## LaInO$_3$ (100) (orthorhombic perovskite type) covered by Ir (001)
ML-r2SCAN+rVV10 with HSE06 band edges results
electron barrier: 1.76 eV

## Na$_2$O (111) (antifluorite type) covered by Au (001)
ML-r2SCAN+rVV10 with HSE06 band edges results
electron barrier: 2.60 eV

## Tl(0001) on LaOBr(001) (matlockite structure)
ML-r2SCAN+rVV10 with HSE06 band edges results
electron barrier: 1.00 eV

## K-ended KMgF$_3$ (001) (cubic perovskite type) covered by Pd (001)
ML-r2SCAN+rVV10 with HSE06 band edges results
electron barrier: 5.69 eV

## Nb$_2$O$_5$ (100) (B-type pentoxide type) covered by Ti (0001)
ML-r2SCAN+rVV10 with HSE06 band edges results
electron barrier: 0.46 eV

## LiGaO$_2$ (100) (β-NaFeO2 type) covered by AgMg (110)
ML-r2SCAN+rVV10 with HSE06 band edges results
electron barrier: 1.23 eV

## SrO-ended SrTiO$_3$ (001) (cubic perovskite type) covered by In (101)
ML-r2SCAN+rVV10 with HSE06 band edges results
electron barrier: 0.54 eV

## KBr (001) (rock salt type) covered by Fe (110)
ML-r2SCAN+rVV10 with HSE06 band edges results
electron barrier: 1.86 eV

## Li$_3$PO$_4$ (110) (lithiophosphate type) covered by Zr (0001)
ML-r2SCAN+rVV10 with HSE06 band edges results
electron barrier: 3.37 eV

## Y$_2$O$_3$ (110) (bixbyite type) covered by Ag (111)
ML-r2SCAN+rVV10 with HSE06 band edges results
electron barrier: 2.78 eV

## Zr-ended CaZrO$_3$ (010) (orthorhombic perovskite type) covered by Rh (111)
ML-r2SCAN+rVV10 with HSE06 band edges results
electron barrier: 2.71 eV

## KCl (001) (rock salt type) covered by In (101)
ML-r2SCAN+rVV10 with HSE06 band edges results
electron barrier: 2.68 eV

## BaSO$_4$ (001) (baryte type) covered by CoAl (110)
ML-r2SCAN+rVV10 with HSE06 band edges results
electron barrier: 3.95 eV

## Na$_2$O (111) (antifluorite type) covered by Ni (001)
ML-r2SCAN+rVV10 with HSE06 band edges results
electron barrier: 2.51 eV

## LiGaO$_2$ (100) (β-NaFeO2 type) covered by TiN (001)
ML-r2SCAN+rVV10 with HSE06 band edges results
electron barrier: 1.07 eV

## PbWO$_4$ (101) (scheelite type) covered by Mo (110)
ML-r2SCAN+rVV10 with HSE06 band edges results
electron barrier: 1.41 eV

## Pd(001) on HfO2(111) (baddeleyite structure)
ML-r2SCAN+rVV10 with HSE06 band edges results
electron barrier: 2.40 eV

## YAlO$_3$ (001) (orthorhombic perovskite type) covered by Nb (110)
ML-r2SCAN+rVV10 with HSE06 band edges results
electron barrier: 2.83 eV

## SrSnO$_3$ (001) (orthorhombic perovskite type) covered by CuAu (101)
ML-r2SCAN+rVV10 with HSE06 band edges results
electron barrier: 0.61 eV

## CaF$_2$ (110) (fluorite type) covered by Au (111)
ML-r2SCAN+rVV10 with HSE06 band edges results
electron barrier: 5.53 eV

## HfSiO$_4$ (100) (zircon type) covered by CuAu (101)
ML-r2SCAN+rVV10 with HSE06 band edges results
electron barrier: 2.86 eV

## KCl (001) (rock salt type) covered by Cu$_3$Au (111)
ML-r2SCAN+rVV10 with HSE06 band edges results
electron barrier: 3.10 eV

## SiO$_2$ (0001) (quartz structure) covered by Pt (111)
ML-r2SCAN+rVV10 with HSE06 band edges results
electron barrier: 3.51 eV

## Nb(110) on Bi2O3(−101) (bismite structure)
ML-r2SCAN+rVV10 with HSE06 band edges results
electron barrier: 1.16 eV

## Zn(0001) on YVO4(110) (zircon structure)
ML-r2SCAN+rVV10 with HSE06 band edges results
electron barrier: 0.31 eV

## SrMoO$_4$ (001) (scheelite type) covered by Sb (0001)
ML-r2SCAN+rVV10 with HSE06 band edges results
electron barrier: 1.29 eV

## Ag(111) on YAlO3(010) (orthorhombic perovskite structure)
ML-r2SCAN+rVV10 with HSE06 band edges results
electron barrier: 4.25 eV

## SrHfO$_3$ (001) (orthorhombic perovskite type) covered by Mo (110)
ML-r2SCAN+rVV10 with HSE06 band edges results
electron barrier: 1.44 eV

## Cu(111) on LaInO3(100) (orthorhombic perovskite structure)
ML-r2SCAN+rVV10 with HSE06 band edges results
electron barrier: 1.58 eV

## Cu$_2$O (111) (cuprite type) covered by K (110)
ML-r2SCAN+rVV10 with HSE06 band edges results
electron barrier: 0.42 eV

## LiGaO$_2$ (100) (β-NaFeO2 type) covered by RuAl (110)
ML-r2SCAN+rVV10 with HSE06 band edges results
electron barrier: 1.55 eV

## Sr-ended SrHfO$_3$ (101) (orthorhombic perovskite type) covered by Tl (0001)
ML-r2SCAN+rVV10 with HSE06 band edges results
electron barrier: 2.74 eV